Estimates, from a fitted model

# ML-estimated thermal conductivity κ [W/(m K)]; ML-estimated melting point [K]; ML-estimated Debye temperature θ_D [K]; ML-estimated atomic volume [Å³]; ML-estimated enthalpy of formation [eV/atom]
SbPO₃ is 2.68, 734, 271, 16.0, -1.9
LiSTl is 1.03, 825, 160, 22, -0.8
ZrAsIr (F-43m) is 6.9, 2085, 304, 17.8, -1.1
Ba₁.₀₀₈Mg₀.₇₈₇₂Ni₀.₁₉₆₈Fe₀.₀₀₅Mn₀.₀₀₃C₂O₆ is 2.77, 1284, 404, 12.0, -2.3
Ni3(CdS)2 is 14.9, 1133, 270, 15.7, -0.41
RbNaCd2S3 is 1.08, 1189, 214, 26, -1.0
platinum yttrium oxide (Pt₀.₇₇Y₀.₂₃O₁.₉₂₆) is 9.6, 1738, 369, 11.5, -1.3
Cs2SrSn3Se8 is 0.455, 969, 146, 34, -1.0
aluminum selenide (Al₄Se₃) is 2.00, 1204, 316, 22, -0.70
Ag5NaTe3 is 0.223, 1040, 138, 24, -0.28
copper indium sulfide (Cu₆In₃₂S₂₁) is 1.37, 870, 218, 23, -0.47
barium copper selenide (BaCu₄Se₃) is 0.61, 1339, 219, 20, -0.69
silver tin selenide (Ag₄SnSe₄) is 0.233, 901, 143, 24, -0.24
Na₃TiNbSeO₉ is 1.43, 1163, 430, 13.0, -2.3
Hf0.9W0.1C is 22.8, 3756, 549, 12.4, -1.0
InCuCl₂Se is 1.25, 811, 186, 24, -0.9